# Estimates from a network trained on simulations for known or invented materials

When sodium magnesium vanadium oxide (NaMg4V3O12) (R3m) is calculated with ML-r²SCAN, the Debye temperature from the mean lattice vibrational frequency is 776 K.

We ran ML-r²SCAN on intermetallic Co3Cu (R-3m) and found that its cohesion energy is 4.46 eV per atom.

When Rb2NaAl3F12 (R-3m) is calculated with ML-r²SCAN, the Eg (r2SCAN, no SOC) is 8.04 eV.

We ran ML-r²SCAN on BaSr5Ca3Zn2In (P4mm) and found that its R(450 nm) is 48.7 %.